Surrogate-model predictions

Within ML-estimated r²SCAN+rVV10, P4/mmm MnPt(101) on Pa-3 MgSe2(100) (remark: this method failed a lab check: work of separation) is found to have an ideal work of separation of 1.5 J/m². lithium chloride (110) with a cobalt aluminide (110) overlayer was studied in ML-estimated r²SCAN+rVV10 (remark: this method failed a lab check: a work of adhesion's change between two substrates), where its ideal work of separation equals 0.4 J/m². Within ML-estimated r²SCAN+rVV10, ferric oxide (0001) on a thallium bismuth telluride (0001) substrate is found to have an ideal work of separation of 0.7 J/m². Within ML-estimated r²SCAN+rVV10, Imma Zn2SnO4(101) [spinel (111)] on P-3m1 HfS2(0001) is found to have an ideal work of separation of 0.5 J/m². Within ML-estimated r²SCAN+rVV10, chromium monoboride (111) on a potassium magnesium hydride (100) substrate (remark: this method failed a lab check: work of separation) is found to have an ideal work of separation of 0.7 J/m². Within ML-estimated r²SCAN+rVV10, Fm-3m CoSi2(111) on Pnnm Zr2Se(010) is found to have an ideal work of separation of 3.4 J/m². thallium indium ditelluride (110) on a BaZrN2 (001) substrate was studied in ML-estimated r²SCAN+rVV10, where its ideal work of separation equals 0.7 J/m². Within ML-estimated r²SCAN+rVV10, zirconium nitride (001) with an iron (110) overlayer (remark: this method has passed no lab check, and failed one on pairs that react) is found to have an ideal work of separation of 2.9 J/m². Within ML-estimated r²SCAN+rVV10, P63/mmc Ti2AlC(0001) on P21/c La2Si2O7(001) (remark: this method failed a lab check: work of separation) is found to have an ideal work of separation of 1.9 J/m². Within ML-estimated r²SCAN+rVV10, molybdenum monocarbide (11-20) on a Mo3Te4 (01-12) substrate is found to have an ideal work of separation of 1.7 J/m². Within ML-estimated r²SCAN+rVV10, C2/m Nb6C5(021) on Fm-3m TiC(100) is found to have an ideal work of separation of 2.6 J/m². Within ML-estimated r²SCAN+rVV10, Fm-3m Th(100) on P63/mmc Na3P(10-10) (remark: this method failed a lab check: work of separation) is found to have an ideal work of separation of 0.8 J/m². gallium phosphide (110) on a silver molybdate (110) substrate was studied in ML-estimated r²SCAN+rVV10, where its ideal work of separation equals 1.1 J/m². Within ML-estimated r²SCAN+rVV10, TaNi3 (010) on a lithium telluride (110) substrate (remark: this method failed a lab check: work of separation) is found to have an ideal work of separation of 1.7 J/m². V3B2 (110) on a palladium monotelluride (10-10) substrate was studied in ML-estimated r²SCAN+rVV10, where its ideal work of separation equals 3.4 J/m². nickel germanide (001) on an aluminum niobate (001) substrate was studied in ML-estimated r²SCAN+rVV10 (remark: this method failed a lab check: work of separation), where its ideal work of separation equals 0.6 J/m². Within ML-estimated r²SCAN+rVV10, P63/mmc MnAs(10-10) on Pnma MgB4(100) (remark: this method failed a lab check: work of separation) is found to have an ideal work of separation of 1.1 J/m². Within ML-estimated r²SCAN+rVV10, R-3m BaSiF6(11-20) on I-42d CuAlS2(101) is found to have an ideal work of separation of 0.4 J/m². Within ML-estimated r²SCAN+rVV10, chromium aluminum carbide (0001) on a Mg2NF (101) substrate (remark: this method failed a lab check: work of separation) is found to have an ideal work of separation of 1.3 J/m². HoRh (110) on a platinum (100) substrate was studied in ML-estimated r²SCAN+rVV10, where its ideal work of separation equals 4.6 J/m². Within ML-estimated r²SCAN+rVV10, YCo5 (0001) on a Zr5Al3C (0001) substrate is found to have an ideal work of separation of 4.3 J/m². YPt3 (111) on a copper (111) substrate was studied in ML-estimated r²SCAN+rVV10, where its ideal work of separation equals 3.2 J/m². Within ML-estimated r²SCAN+rVV10, zirconium carbide (110) with a scandium (0001) overlayer (remark: this method has passed no lab check, and failed one on pairs that react) is found to have an ideal work of separation of 4.2 J/m². Within ML-estimated r²SCAN+rVV10, magnesium cyanamide (01-12) on a magnesium bromide (0001) substrate is found to have an ideal work of separation of 0.3 J/m².